# Estimates from a network trained on simulations (not calculations)

With ML-r²SCAN+rVV10, we obtain for a PdCoO2(01-12)/MoSe2(0001) stack, fit 2 a shortest distance across the interface of 2.72 Å.

Calculations on a Mo(110)/Cu3Au(111) stack with ML-r²SCAN+rVV10 yield a shortest distance across the interface of 2.60 Å.

Calculations on a GdNbO4(010)/LiB3O5(100) stack with ML-r²SCAN+rVV10 yield a shortest distance across the interface of 1.56 Å.

With ML-r²SCAN+rVV10, we obtain for P42/mnm CrO2(100) on Pnma BaCu2Se2(101) a shortest distance across the interface of 2.01 Å.

Calculations on a Ca3WO6(010)/Nb2O5(001) stack with ML-r²SCAN+rVV10 yield a shortest distance across the interface of 1.92 Å.

Calculations on Pm-3m Fe4N(100) on R-3m LiCoO2(0001), fit 2 with ML-r²SCAN+rVV10 yield a shortest distance across the interface of 2.06 Å.

Calculations on Pm-3m LaZn(110) on I41/amd SrCu2O2(100) with ML-r²SCAN+rVV10 yield a shortest distance across the interface of 2.16 Å.

Calculations on a HoRh(100)/cubic LaAlO3(110) stack with ML-r²SCAN+rVV10 yield a shortest distance across the interface of 2.12 Å.

Calculations on Fm-3m Rb2O(111) on Pnma IrGe(101) with ML-r²SCAN+rVV10 yield a shortest distance across the interface of 3.28 Å.

With ML-r²SCAN+rVV10, we obtain for a LaTe(100)/LaPt2(111) stack, fit 4 a shortest distance across the interface of 2.71 Å.

With ML-r²SCAN+rVV10, we obtain for a CrO2(100)/Cu(100) stack a shortest distance across the interface of 1.88 Å.

With ML-r²SCAN+rVV10, we obtain for P63mc AlN(10-10) on Fm-3m NaI(100) a shortest distance across the interface of 2.45 Å.